Ba₃LaScS₆ in R3̄c; ML-r2SCAN+rVV10; crystal binding energy relative to isolated atoms 5.5 eV/atom
Rb2Mg2Te2S in C2/m; ML-r2SCAN+rVV10; crystal binding energy relative to isolated atoms 3.2 eV/atom
K2HAsO3 in P-1; ML-DFT (r2SCAN); crystal binding energy relative to isolated atoms 3.7 eV/atom
In2Ga4O9 in P63/mcm; ML-DFT (r2SCAN); crystal binding energy relative to isolated atoms 4.8 eV/atom
LiMn6Ge6 in P6/mmm; ML-DFT (r2SCAN); crystal binding energy relative to isolated atoms 3.6 eV/atom
Mn₂P₁₄WSe₇S₂ in P1̄; ML-r2SCAN+rVV10; crystal binding energy relative to isolated atoms 3.7 eV/atom
ScMgRhCu in F4̄3m; ML-DFT (r2SCAN); crystal binding energy relative to isolated atoms 4.2 eV/atom
Ag₂HfO₃ in Cm; ML-DFT (r2SCAN); crystal binding energy relative to isolated atoms 5.3 eV/atom